Estimates, from a fitted model

Take the ML-estimated cell parameter a of Ga0.15Fe0.85Se [P4/nmm] to be 4.137 Angstrom.

The material of interest, Sn3NiTa2O9 (space group P-3c1), has an ML-estimated lattice constant a of 6.84 Å.

The ML-estimated lattice constant a of KCuFeF6 (Fd-3m) takes the value 8.84 Å.